Surrogate-model predictions

bixbyite In2O3 (space group Ia-3), Al replacing an In atom paired with an Y_In substitution by ML-estimated HSE06 → binding energy when E_F lies at the host's own trapped hole's level 0.15 eV
zircon, ZrSiO4, Li_Zr-Mn_Zr pair by ML-predicted HSE06 → binding energy (positive if they attract) (Li_Zr(0) + Mn_Zr(+1) → Li_Zr–Mn_Zr(+1)) 0.52 eV
α-quartz SiO2, complex of one Li atom in an interstitial position and the Sc_Si substitutional defect at nearest-neighbour separation by ML-estimated HSE06 → stabilization energy of the pair in Sc_Si(0) + Li_i(+1) → Sc_Si–Li_i(+1) 0.57 eV
argutite (GeO2), Te replacing an O atom paired with substitutional Y on the Ge sublattice by ML-HSE06 → Fermi-level-dependent binding energy at the valence band's top 3.04 eV
zinc-blende CdTe (space group F-43m), O on Te's site next to Ti on Cd's site by estimated HSE06 → binding energy of the complex formed via O_Te(0) + Ti_Cd(0) → O_Te–Ti_Cd(0) 0.31 eV
sinoite (Si2N2O), substitutional tungsten on the silicon sublattice beside nickel replacing a silicon atom by ML-estimated HSE06 → pair binding energy for a Fermi level at the conduction band's bottom -1.16 eV
4H-SiC, Cu on Si's site next to interstitial Fe by ML-predicted HSE06 → binding energy (positive if they attract) (Cu_Si(-1) + Fe_i(+1) → Cu_Si–Fe_i(0)) 2.15 eV
α-Al2O3, P substituting for Al directly beside Cl at a site normally held by O by surrogate HSE06 → binding energy (attraction positive) for Cl_O(+1) + P_Al(-2) → Cl_O–P_Al(-1) 1.98 eV
monoclinic HfO2, Te on the O sublattice in the first coordination shell of Be substituting for Hf by surrogate HSE06 → binding energy (positive if they attract) (Fermi level at the conduction band's bottom) 1.69 eV
fluorite CaF2, nearest-neighbour pair of an extra N atom between lattice sites and the O_F substitutional defect by estimated HSE06 → binding energy (positive if they attract) (Fermi level at mid-gap) 0.72 eV
crystalline InGaZnO4, with Ga and Zn ordered in rows, Li on the Zn site beside As replacing a Ga atom by ML-HSE06 → binding energy of the pair in charge state +1 0.85 eV
germanium, Sn_Ge-Be_i complex by ML-predicted HSE06 → binding energy (positive if they attract) (Sn_Ge(0) + Be_i(0) → Sn_Ge–Be_i(0)) 0.16 eV
zinc-blende InP, nearest-neighbor pair of a N_i interstitial and a Fe_In substitution by ML-estimated HSE06 → binding energy of the complex formed via Fe_In(0) + N_i(+1) → Fe_In–N_i(+1) 0.52 eV
wurtzite AlN, vacant N site adjacent to the Ni_Al substitutional defect by ML-estimated HSE06 → binding energy associated with Ni_Al(-2) + v_N(-1) → Ni_Al–v_N(-3) 1.45 eV
wurtzite GaN, S-on-N substitution next to the Mo-on-Ga substitution by ML-estimated HSE06 → neutral complex dissociation energy 0.51 eV
zinc-blende GaP, Na on the Ga site next to O replacing a P atom by surrogate HSE06 → charge-neutral pair binding energy 3.08 eV